Machine-learning estimates, not calculations

Crystal; Case; Functional; Binding energy (positive if they attract) (In_Hf(0) + Y_Hf(0) → In_Hf–Y_Hf(0)) [eV]
baddeleyite-type hafnium dioxide; Y substitutional on Hf paired with an In substitutional on Hf (YHf–InHf); ML-HSE06; 1.06